LaCoGa$_{5}$ (space group #123) / ML-DFT (r2SCAN) / reflectivity at the dip wavelength: 55.0 %
Gd$_{6}$Lu$_{5}$MnNi$_{28}$ (space group #111) / ML-DFT (r2SCAN) / reflectivity at the dip wavelength: 53.0 %
MgAg$_{3}$ (space group #221) / ML-DFT (r2SCAN) / reflectivity at the dip wavelength: 39.4 %
Sc$_{5}$InN$_{4}$ (space group #166) / ML-DFT (r2SCAN) / reflectivity at the dip wavelength: 25.1 %
RhGe2 (space group Cmce) / ML-DFT (r2SCAN) / reflectivity at the dip wavelength: 45.4 %
Sr3Mn2WO9 (space group P-3m1) / ML-r²SCAN+U / reflectivity at the dip wavelength: 11.2 %
NiCuSi$_{2}$ (space group #119) / ML-DFT (r2SCAN) / reflectivity at the dip wavelength: 49.0 %
Ba$_{2}$PdAu$_{3}$Zr$_{4}$ (space group #115) / ML-DFT (r2SCAN) / reflectivity at the dip wavelength: 42.4 %
ScMgZrIr (space group #216) / ML-DFT (r2SCAN) / reflectivity at the dip wavelength: 40.5 %
V2Pd3Ag (space group P4mm) / ML-DFT (r2SCAN) / reflectivity at the dip wavelength: 55.0 %
Ca2Zn4Mg3Ga (space group P-4m2) / ML-DFT (r2SCAN) / reflectivity at the dip wavelength: 55.9 %
Cu$_{2}$GaN$_{3}$ (space group #44) / ML-DFT (r2SCAN) / reflectivity at the dip wavelength: 27.4 %